Surrogate-model predictions

tetragonal MoSi₂(001)/half-Heusler LiZnN(100)
functional: ML-predicted r²SCAN+rVV10
remark: this method failed a lab check: work of separation
work of separation per unit area: 1.64 J/m^2

PbFCl-type BaHCl(001)/cubic InAs(110)
functional: ML-predicted r²SCAN+rVV10
work of separation per unit area: 0.25 J/m^2

I4/mmm In(101) on Fm-3m LaBi(100)
functional: ML-predicted r²SCAN+rVV10
work of separation per unit area: 0.89 J/m^2

monoclinic HfTe₃(001)/L10 MnPt(001)
functional: ML-predicted r²SCAN+rVV10
work of separation per unit area: 1.96 J/m^2